Machine-learning estimates, not calculations

When S on O's site next to Sr on Hf's site in polar orthorhombic HfO2 is calculated with ML-predicted HSE06 (remark: shallow levels aren't counted), the +4/+2 level, VBM-referenced is 1.58 eV.
When the nearest-neighbour configuration of W on the Si sublattice and the Mn_i defect in silicon is calculated with ML-predicted HSE06 (remark: shallow levels aren't counted), the location of ε(+2/+1) above the valence band edge is 0.3 eV.
When the C_O-La_Al complex in θ-Al2O3 is calculated with ML-estimated HSE06 (remark: shallow levels aren't counted), the ε(-1/-2) referenced to the valence band edge is 4.86 eV.
When a vacancy of Si next to interstitial Cl in 4H-SiC is calculated with ML-HSE06 (remark: shallow levels aren't counted), the -1/-2 charge-state transition energy above the VBM is 2.72 eV.
We ran surrogate HSE06 on the nearest-neighbour pair of a single Sn atom replacing Si and one C atom in an interstitial position in α-quartz SiO2 in P3221 (remark: shallow levels aren't counted) and found that its E(+2/+1) − E_VBM is 2.08 eV.